Q: What does ML-r2SCAN shifted to the HSE06 gap give for Li9NO3 [Pm-3m]?
A: The predicted onset above band gap is 0.20 eV.

Q: What does ML-r2SCAN+U give for CoGaO₃ [No. 148]?
A: The mean field temperature is 26 K.

Q: What does ML-r²SCAN give for LuGa₃O₆ [No. 2] (T = 300 K)?
A: The median lifetime (heat carriers) is 19 ps.

Task: estimate the ML-r²SCAN result for Na₉In₅ [No. 166].
Answer: interband ε2 (3 eV) 9